Calculated results with some random noise added

Calculations on the fluorine-oxygen pair (F_C–O_i) in 4H-carborundum with approximate HSE06 yield an E_bind (EF at the CBM, energy released on pairing) of 3.93 eV.
With approximate r2SCAN, we obtain for Na_i diffusion in anatase titanium(IV) oxide in I4_1/amd (charge state +1) a migration barrier for 3D diffusion of 0.45 eV.